Predictions of a model fitted to DFT for materials that may not exist (not first-principles results).

With ML-r2SCAN, we obtain for Pt$_3$Zn$_4$MgSr$_2$ (#115) a states at the Fermi level of 0.37 per eV per atom.